Estimates, from a fitted model

Columns: ML-estimated fundamental gap [eV]; ML-estimated formation enthalpy per atom [eV per atom]; ML-estimated thermal conductivity λ [W/(m K)]; ML-estimated Debye characteristic temperature [K]; ML-estimated static dielectric constant ε(0)
Li<sub>0.2</sub>Na<sub>0.8</sub>Br = 6.84 -1.86 1.40 220 7.3
AgHg<sub>2</sub>GaSe<sub>4</sub> = 0.61 -0.36 0.70 170 18
Li<sub>2</sub>Pt<sub>0.9</sub>Ir<sub>0.1</sub>O<sub>3</sub> = 1.25 -1.51 4.85 380 12
Mg0.04Cd0.96Te = 1.60 -0.53 2.98 160 10
SbBr<sub>5</sub> = 2.19 -0.47 0.79 110 6.0
BeB<sub>2</sub>O<sub>4</sub> = 9.47 -2.88 34.4 1100 6.0
In<sub>2</sub>Te<sub>5</sub>O<sub>13</sub> = 3.71 -1.31 1.64 270 19
Cs<sub>2</sub>Co<sub>0.08</sub>Cu<sub>0.92</sub>Cl<sub>4</sub> = 2.07 -1.68 0.68 130 5.4
Ba<sub>5</sub>NiO<sub>6</sub> = 2.53 -2.57 1.17 280 20
W<sub>0.5</sub>S<sub>0.5</sub>O<sub>2</sub> = 3.33 -1.67 3.46 270 11
Ti<sub>0.9</sub>V<sub>0.1</sub>O<sub>2</sub> = 2.80 -3.20 4.19 680 66
EuCu<sub>0.2</sub>K<sub>0.8</sub>As = 0.80 -1.02 1.38 200 13
I-42d RbGaO2 = 4.89 -2.13 4.53 340 9
Pb<sub>0.96</sub>Cu<sub>0.04</sub>Se = 0.28 -0.49 1.41 160 240
SrZnSeO = 3.07 -2.03 2.43 290 10
Co<sub>0.4</sub>Zn<sub>1.6</sub>Te<sub>3</sub>O<sub>8</sub> = 3.26 -1.32 1.41 270 14